Surrogate-model predictions

crystal, functional, remark, result
Cu(111)/LaZn(110), ML-r2SCAN+rVV10, -, separation work 2.57 J/m2
TiAl(101)/In2Ge2O7(010), ML-r2SCAN+rVV10, this method failed a lab check: work of separation, separation work 2.26 J/m2
Pnma IrSi(101) on Pnma ThSe2(101), ML-r2SCAN+rVV10, this method failed a lab check: work of separation, separation work 0.92 J/m2
Ni(001) on top of YSi(111) (CrB type), ML-r2SCAN+rVV10, "this method has passed no lab check, and failed one on pairs that react", ideal work of separation (W_sep) 3.55 J/m2
Cs2PtC2(10-10)/NiSi3P4(101), ML-r2SCAN+rVV10, -, separation work 0.75 J/m2
Al3Sc(111) on top of TiO2(110) (rutile structure), ML-r2SCAN+rVV10, this method failed a lab check: a work of adhesion's change between two substrates, ideal work of separation (W_sep) 1.83 J/m2
CaPtO3(110)/ferroelectric orthorhombic ZrO2(100), ML-r2SCAN+rVV10, -, separation work 2.15 J/m2
ScS(100)/LaRu2(100), ML-r2SCAN+rVV10, -, separation work 2.02 J/m2